# Approximate values from a learned model for possibly hypothetical materials

According to ML-r2SCAN meta-GGA, a-Ta2O5-ZnO-In2O3 (molar ratio 48.5:48.5:3) (remark: a learned potential made the glass) has a static relative permittivity εr of 18.